Rough figures, taken from calculations and perturbed at random

1. Ir, Ag_Ir with a neighbouring V_Ir, fcc: approximate r2SCAN activation energy for migration (in all three dimensions) 2.58 eV
2. InGaAs2 (P-4m2), Mg atom at an interstitial site, q = +2, ordered zinc-blende: approximate r2SCAN long-range migration barrier (within the (0 0 1) plane) 1.16 eV
3. θ-Al2O3, interstitial Ru, q = +1, unpaired electrons: 1: approximate HSE06 migration barrier (along [0 1 0]) 0.11 eV
4. zinc-blende ZnSe, W atom at an interstitial site with charge +1, unpaired electrons: 1: approximate r2SCAN (remark: The search reached its limit of time before it had tried every likely hop, so a lower path is likelier than usual; If the spin changes on the way, to 3 unpaired electrons, the barrier in r2SCAN could be as low as 0.72 eV) hopping barrier for long-range diffusion (in all three dimensions) 0.92 eV
5. WSe2 (P63/mmc), interstitially diffusing Mo in the +2 charge state, bulk 2H, unpaired electrons: 4: approximate r2SCAN (remark: r2SCAN's barrier changed by -0.13 eV from the smaller supercell to the larger, so it may not be converged in the cell's size) rate-limiting migration barrier (within the (0 0 1) plane) 0.74 eV
6. CdTe (F-43m), interstitially diffusing F [-1], zinc-blende: approximate r2SCAN migration barrier (in all three dimensions) 0.69 eV
7. germanium, Si substituting Ge and migrating via a Ge vacancy with charge -2, unpaired electrons: 2: approximate r2SCAN (remark: The lowest form has the vacancy as far from the guest as the definition allows, so they may repel, and be kept together only by the definition; At the lowest form or the saddle a carrier is only weakly bound, and spreads over much of the supercell; If the spin changes on the way, to 0 unpaired electrons, the barrier in r2SCAN could be as low as 0.39 eV; If the spin changes on the way, to 0 unpaired electrons, the barrier in HSE06 could be as low as 0.41 eV) kinetic barrier to long-range diffusion (in all three dimensions) 0.38 eV
8. C (Fd-3m), substitutional N on the C sublattice diffusing with a C vacancy in the 0 charge state, diamond-cubic, unpaired electrons: 1: approximate r2SCAN diffusion barrier (in all three dimensions) 5.87 eV
9. β-Ga2O3, +4 state of interstitially diffusing Si: approximate r2SCAN (remark: In r2SCAN a form with the displaced host atom further from the guest, or the host further rearranged, lies up to 0.2 eV below the lowest compact form) migration barrier (along [0 0 1]) 0.46 eV
10. SnO2 (P42/mnm), interstitially diffusing Sb in charge state +5, rutile: approximate r2SCAN (remark: In r2SCAN a form with the displaced host atom further from the guest, or the host further rearranged, lies up to 0.4 eV below the lowest compact form) migration energy (along [0 0 1]) 2.39 eV
11. wurtzite GaN, Ru_i(+2): approximate r2SCAN (remark: At the highest saddle the closed shell isn't the lowest electronic state; If the spin changes on the way, to 2 unpaired electrons, the barrier in r2SCAN could be as low as 2.25 eV; If the spin changes on the way, to 2 unpaired electrons, the barrier in HSE06 could be as low as 2.46 eV) migration barrier (within the (0 0 1) plane) 2.64 eV
12. GaP (F-43m), Cu interstitial in the +1 charge state, zinc-blende: approximate r2SCAN migration barrier (in all three dimensions) 0.33 eV
13. wurtzite ZnO, diffusing P interstitials in the +5 charge state: approximate HSE06 (remark: r2SCAN's barrier changed by +0.45 eV from the smaller supercell to the larger, so it may not be converged in the cell's size; In r2SCAN another form that isn't compact lies up to 0.2 eV below the one that the barrier counts from) diffusion barrier (in all three dimensions) 2.86 eV
14. Rh, Si_Rh–V_Rh pair, fcc: approximate r2SCAN diffusion barrier (in all three dimensions) 1.44 eV
15. GeO2, F on the O site paired with a O vacancy [+1], rutile: approximate r2SCAN migration barrier (in all three dimensions) 4.1 eV
16. rock salt TiC (Fm-3m), vacancy-mediated vanadium diffusion on the Ti sublattice: approximate r2SCAN (remark: The search reached its limit of time before it had tried every likely hop, so a lower path is likelier than usual; The C atoms round a vacancy of Ti can bond to each other in many ways, of which a search meets only some) 3D migration energy barrier E_m 5.37 eV
17. WS2 (P63/mmc), interstitial Mg atom in the +2 charge state, bulk 2H: approximate r2SCAN migration enthalpy (within the (0 0 1) plane) 1.26 eV
18. SiC (F-43m), Ta_int with charge +1, 3C: approximate HSE06 (remark: r2SCAN's barrier changed by -0.30 eV from the smaller supercell to the larger, so it may not be converged in the cell's size; In r2SCAN, at the lowest form, the triplet lies only +0.33 eV from the closed shell before it relaxes, and it has a path only in the smaller cell) long-range migration barrier (in all three dimensions) 1.69 eV
19. bixbyite Sc2O3, -3 state of Al_Sc with a neighbouring V_Sc: approximate r2SCAN migration barrier (in all three dimensions) 1.73 eV
20. tetragonal SrTiO3, substitutional Cl on the O sublattice diffusing with a O vacancy [+3]: approximate HSE06 (remark: The guest and the vacancy have formal charges of one sign, so they may repel, and be kept together only by the definition) kinetic barrier to long-range diffusion (in all three dimensions) 0.22 eV
21. Mo (Im-3m), vacancy-mediated Sn diffusion, bcc, on Mo's site, paired with a vacancy of Mo: approximate r2SCAN migration barrier (in all three dimensions) 2.07 eV
22. HfO2 (Pca21), interstitial Zr atom [+2], polar orthorhombic, unpaired electrons: 2: approximate r2SCAN (remark: The search reached its limit of time before it had tried every likely hop, so a lower path is likelier than usual; r2SCAN's barrier changed by +0.51 eV from the smaller supercell to the larger, so it may not be converged in the cell's size; If the spin changes on the way, to 0 unpaired electrons, the barrier in r2SCAN could be as low as 2.00 eV; If the spin changes on the way, to 0 unpaired electrons, the barrier in HSE06 could be as low as 2.05 eV) migration energy (within the (0 1 0) plane) 2.44 eV
23. Si2N2O (Cmc21), -1 state of diffusing Au interstitials, orthorhombic: approximate r2SCAN migration barrier (along [0 0 1]) 0.54 eV
24. Nb (Im-3m), Re_Nb + V_Nb complex, bcc: approximate r2SCAN activation energy for migration (in all three dimensions) 1.63 eV
25. SiGe, ordered as zinc blende (the real alloy is random), 0 state of C atom at an interstitial site: approximate HSE06 long-range migration barrier (in all three dimensions) 0.77 eV
26. ZrSiO4 (I41/amd), C_O-V_O pair with charge 0, zircon-type: approximate HSE06 (remark: In r2SCAN a form with the empty site further from the guest, or the host further rearranged, lies up to 0.8 eV below the lowest compact form) activation energy for migration (along [1 0 0]) 1.92 eV
27. ZnS, mobile interstitial La with charge +3, zinc-blende: approximate r2SCAN hopping barrier for long-range diffusion (in all three dimensions) 0.98 eV
28. NiSi (Pnma), Ge substituting Ni and migrating via a Ni vacancy, orthorhombic: approximate r2SCAN long-range migration barrier (along [0 1 0]) 2.53 eV
29. rhombohedral LaAlO3, diffusing Cr interstitials with charge +2, unpaired electrons: 4: approximate r2SCAN migration energy (in all three dimensions) 1.78 eV
30. BeO, mobile interstitial Pd in the 0 charge state, wurtzite: approximate HSE06 hopping barrier for long-range diffusion (within the (0 0 1) plane) 0.88 eV
31. YOF, C in interstitial configuration carrying total charge -2, rhombohedral: approximate r2SCAN (remark: At the highest saddle the closed shell isn't the lowest electronic state) activation energy for migration (within the (0 0 1) plane) 2.66 eV
32. GaAs, interstitial Mn [+2], zinc-blende, unpaired electrons: 5: approximate r2SCAN energy barrier for diffusion (excluding formation) (in all three dimensions) 0.59 eV